These calculated values have been blurred a little, so none is exact

With approximate HSE06, we obtain for substitutional tin on the hafnium sublattice next to a fluorine interstitial in monoclinic HfO2 in P21/c (remark: Sn_Hf–F_i can rearrange into a lower defect; the host may rearrange around F_i(0); F_i can rearrange into a lower defect) a binding energy in the neutral charge state of 0.14 eV.